Estimates, from a fitted model

# ML-estimated lattice parameter c [Å]; ML-estimated formation enthalpy [eV/atom]; ML-estimated melting point [K]; ML-estimated thermal conductivity [W m⁻¹ K⁻¹]; ML-estimated highest zone-center phonon frequency [cm⁻¹]
Sm2B3Ir7 (P6/mmm) is 7.20 -0.61 2108 13 563
Sr3CuV2O9 (P-3m1) is 8.68 -2.73 1736 2.0 898
KNa6BiO6 (R-3m) is 11.59 -1.55 1138 2.1 550
YPtGe (P-62c) is 5.43 -1.16 1942 12 234
Ca3CoRhS6 (R-3c) is 11.05 -1.47 1458 1.4 383
Zn2Ni3P (R-3m) is 7.54 -0.43 1294 33 387
Rb2CuBr4 (I4/mmm) is 14.44 -1.41 672 0.9 234
Cs6K3AlP4 (P63/mmc) is 13.30 -0.53 886 0.50 366
Eu3MoO6Br3 (P63/m) is 7.06 -2.74 1429 2.1 715
Co0.05Mg0.95B2O3F2 (P31m) is 7.57 -3.03 1157 7.8 1351
CeAuAl4Si2 (R-3m) is 23.79 -0.50 1434 19 398
LaAgCdAs2 (P-3m1) is 7.03 -0.76 1369 1.6 195
Gd0.92Dy0.08ZrNi (I4/mmm) is 6.06 -0.33 1284 7.8 204
K3YSi2S7 (P63/mcm) is 12.51 -1.52 1222 1.0 598
Ni4SeTe3 (P4/nmm) is 7.70 -0.29 1239 13 238
O7P0.8Sr3V1.2 (I4/mmm) is 12.93 -3.11 1923 1.8 940